compound & functional & remark & result \\
\hline
P3̄m1 Li₂CeP₂ (0001)/P3̄m1 Ag₂BaS₂ (0001) interface & ML-r2SCAN+rVV10 with HSE06 band edges & - & valence band discontinuity ΔEv (positive if higher in Li₂CeP₂) 0.3 eV \\
Fm-3m RbBr(110) on I4/mmm Ca4P2O(101) & ML-r2SCAN+rVV10 with HSE06 band edges & - & valence band discontinuity ΔEv (positive if higher in RbBr) -3.6 eV \\
Cmc2₁ Cs₂Se₃ (110)/I4/mmm XeF₂ (110) interface & ML-r2SCAN+rVV10 with HSE06 band edges & - & valence band discontinuity ΔEv (positive if higher in Cs₂Se₃) 2.7 eV \\
Cmc2₁ Sr₂Nb₂O₇ (010)/I4/mmm Sr₄As₂O (001) interface & ML-r2SCAN+rVV10 with HSE06 band edges & - & valence band discontinuity ΔEv (positive if higher in Sr₂Nb₂O₇) -3.6 eV \\
P1̄ CaGe₂O₅ (100)/Fd3̄m Si (111) interface & ML-r2SCAN+rVV10 with HSE06 band edges & - & valence band discontinuity ΔEv (positive if higher in CaGe₂O₅) -3.3 eV \\
Cmcm AgCuS (010)/I4/mmm Ba₂ZrO₄ (001) interface & ML-r2SCAN+rVV10 with HSE06 band edges & - & valence band discontinuity ΔEv (positive if higher in AgCuS) -0.2 eV \\
R3̄ La₄Ti₃O₁₂ (0001)/P6₃mc PbI₂ (0001) [4H polytype] interface & ML-r2SCAN+rVV10 with HSE06 band edges & - & valence band discontinuity ΔEv (positive if higher in La₄Ti₃O₁₂) 0.4 eV \\
P63mc GaN(0001)A on F-43m GaAs(110) & ML-r2SCAN+rVV10 with HSE06 band edges & - & valence band discontinuity ΔEv (positive if higher in GaN) -1.6 eV \\
P6₃/mmc BN (0001)/R3̄m LiRhO₂ (0001) interface & ML-r2SCAN+rVV10 with HSE06 band edges & - & valence band discontinuity ΔEv (positive if higher in BN) -3.0 eV \\
Ia3̄ Y₂O₃ (110)/R3̄m Bi₂Te₃ (0001) interface & ML-r2SCAN+rVV10 with HSE06 band edges & - & valence band discontinuity ΔEv (positive if higher in Y₂O₃) -1.1 eV \\
R3̄m Ge₄As₂Te₇ (0001)/P4₂/mnm GeO₂ (101) interface & ML-r2SCAN+rVV10 with HSE06 band edges & - & valence band discontinuity ΔEv (positive if higher in Ge₄As₂Te₇) 3.6 eV \\
Pnma GeS (001)/I4/mmm K₂HgO₂ (001) interface & ML-r2SCAN+rVV10 with HSE06 band edges & - & valence band discontinuity ΔEv (positive if higher in GeS) -0.1 eV \\
Pbcm PbO (100)/P4̄3m Cu₃VS₄ (100) interface & ML-r2SCAN+rVV10 with HSE06 band edges & - & valence band discontinuity ΔEv (positive if higher in PbO) -0.7 eV \\
R-3m Ca2PI(10-14) on P42/nmc HfO2(101) & ML-r2SCAN+rVV10 with HSE06 band edges & - & valence band discontinuity ΔEv (positive if higher in Ca₂PI) 3.3 eV \\
R3m GeTe (112̄0)/Cm B₄C (010) interface & ML-r2SCAN+rVV10 with HSE06 band edges & - & valence band discontinuity ΔEv (positive if higher in GeTe) 1.7 eV \\
Fm3̄m BaS (100)/P3̄m1 La₂O₂Se (0001) interface & ML-r2SCAN+rVV10 with HSE06 band edges & - & valence band discontinuity ΔEv (positive if higher in BaS) -0.4 eV \\
Fm3̄m BaSe (100)/I4̄ BAsO₄ (100) interface & ML-r2SCAN+rVV10 with HSE06 band edges & - & valence band discontinuity ΔEv (positive if higher in BaSe) 5.7 eV \\
Fm-3m Na2Te(111) on F-43m GaSb(100), fit 4 & ML-r2SCAN+rVV10 with HSE06 band edges & - & valence band discontinuity ΔEv (positive if higher in Na₂Te) -1.7 eV \\
Fm3̄m CaO (100)/Pnna BiNbO₄ (010) interface & ML-r2SCAN+rVV10 with HSE06 band edges & - & valence band discontinuity ΔEv (positive if higher in CaO) 0.4 eV \\
Fm3̄m Na₂Se (111)/C2/c Bi₂Se₃O₁₀ (100) interface & ML-r2SCAN+rVV10 with HSE06 band edges & - & valence band discontinuity ΔEv (positive if higher in Na₂Se) 2.5 eV \\
Pbca ZnAs (100)/P3̄m1 Ge₂Sb₂Te₅ (0001) interface & ML-r2SCAN+rVV10 with HSE06 band edges & - & valence band discontinuity ΔEv (positive if higher in ZnAs) -0.2 eV \\
Pc Ag₂ZnSiO₄ (010)/Fd3̄m Si (100) interface, fit 3 & ML-r2SCAN+rVV10 with HSE06 band edges & - & valence band discontinuity ΔEv (positive if higher in Ag₂ZnSiO₄) -1.6 eV \\
C2/m Al₂O₃ (100)/I4̄2d CuInSe₂ (110) interface & ML-r2SCAN+rVV10 with HSE06 band edges & - & valence band discontinuity ΔEv (positive if higher in Al₂O₃) -2.6 eV \\
Ama2 Sr₂SnS₄ (100)/C2/m Ga₂O₃ (100) interface & ML-r2SCAN+rVV10 with HSE06 band edges & - & valence band discontinuity ΔEv (positive if higher in Sr₂SnS₄) 1.9 eV \\
I4̄2m Ag₂BaGeS₄ (001)/Fm3̄m SrTe (100) interface & ML-r2SCAN+rVV10 with HSE06 band edges & - & valence band discontinuity ΔEv (positive if higher in Ag₂BaGeS₄) -0.2 eV \\
Fm3̄m Mg₂Ge (111)/P4₂/mnm SnO₂ (101) interface & ML-r2SCAN+rVV10 with HSE06 band edges & - & valence band discontinuity ΔEv (positive if higher in Mg₂Ge) 3.2 eV \\
P4₂/nmc ZrO₂ (001)/I4₁/amd ZrSiO₄ (100) interface & ML-r2SCAN+rVV10 with HSE06 band edges & - & valence band discontinuity ΔEv (positive if higher in ZrO₂) 0.1 eV \\
P4̄3m Cu₃TaTe₄ (110)/Pm3̄m BaSnO₃ (110) interface, fit 4 & ML-r2SCAN+rVV10 with HSE06 band edges & - & valence band discontinuity ΔEv (positive if higher in Cu₃TaTe₄) 2.7 eV \\
Fm3̄m NaCl (110)/R3̄m NaHoS₂ (101̄4) interface & ML-r2SCAN+rVV10 with HSE06 band edges & 4f levels left out & valence band discontinuity ΔEv (positive if higher in NaCl) -2.4 eV \\
P6₃cm YInO₃ (101̄0)/Fm3̄m LiH (100) interface & ML-r2SCAN+rVV10 with HSE06 band edges & - & valence band discontinuity ΔEv (positive if higher in YInO₃) -1.5 eV \\
Fm3̄m LiF (100)/F4̄3m MgSe (100) interface & ML-r2SCAN+rVV10 with HSE06 band edges & - & valence band discontinuity ΔEv (positive if higher in LiF) -5.0 eV \\
Pn3̄m SiC₂N₄ (100)/P6₃/mmc WSe₂ (0001) interface & ML-r2SCAN+rVV10 with HSE06 band edges & - & valence band discontinuity ΔEv (positive if higher in SiC₂N₄) -2.3 eV \\